Learned estimates of DFT results:

| Compound | Symmetry | Functional | Heat capacity per unit mass at constant volume and 298 K [J/g·K] |
|---|---|---|---|
| PbMn$_{3}$O$_{8}$ | R$\bar{3}$m | ML-r2SCAN+U+rVV10 | 0.423 |
| Ga$_{2}$MnTeS$_{3}$ | P1 | ML-r2SCAN+rVV10 | 0.380 |
| BaTm2S4 | Pnma | ML-r2SCAN+rVV10 | 0.270 |
| V$_{3}$Mn$_{4}$Pr$_{6}$Si$_{7}$B$_{4}$ | Cmcm | ML-r2SCAN | 0.361 |